These calculated values have been blurred a little, so none is exact

Crystal & Symmetry & System & Theory & Remark & Result \\
\hline
4H-SiC & P63mc & boron in place of one silicon atom paired with a silicon vacancy & approximate HSE06 & B_Si–v_Si(-4) may not be converged; B_Si–v_Si can rearrange into a lower defect; v_Si(-4) may not be converged; v_Si can rearrange into a lower defect & binding energy when E_F lies at the conduction band's bottom -0.94 eV \\
HfO2 & Pca21 & nearest-neighbor pair of a Sr_Hf substitution and La at a Hf site & approximate HSE06 & - & binding energy (attraction positive) for La_Hf(-1) + Sr_Hf(0) → La_Hf–Sr_Hf(-1) 0.12 eV \\
c-Si & - & complex of an extra, interstitial nitrogen atom and interstitial oxygen & approximate HSE06 & - & fixed-charge binding energy for N_i(-1) + O_i(0) → N_i–O_i(-1) 1.7 eV \\
sapphire (Al2O3) & - & F at a site normally held by O immediately neighbouring C occupying one O site & approximate HSE06 & - & binding energy for C_O(+1) + F_O(+1) → C_O–F_O(+2) 0.34 eV \\
wurtzite GaN & - & complex of substitutional Mn on the Ga sublattice and substitutional Si on the Ga sublattice & approximate HSE06 & - & binding energy (positive if they attract) (Mn_Ga(-1) + Si_Ga(+1) → Mn_Ga–Si_Ga(0)) 0.75 eV \\
monoclinic ZrO2 & - & Cl occupying one O site in the first coordination shell of substitutional Nb on the Zr site & approximate HSE06 & - & energy lowering upon pairing, Cl_O(+1) + Nb_Zr(+1) → Cl_O–Nb_Zr(+2) -0.08 eV \\
bixbyite In2O3 & - & nearest-neighbour configuration of substitutional Zn on the In site and a single C atom replacing O & approximate HSE06 & C_O–Zn_In(+5) may not be converged; C_O(+6) may not be converged & binding energy (positive if they attract) (C_O(+6) + Zn_In(-1) → C_O–Zn_In(+5)) 3.75 eV \\
low quartz (SiO2) & - & germanium atom occupying a silicon site next to germanium in place of one silicon atom & approximate HSE06 & - & neutral binding energy 0.17 eV \\
zinc-blende GaAs & - & Ga_As-Te_As complex & approximate HSE06 & - & binding energy in the neutral charge state 1.46 eV \\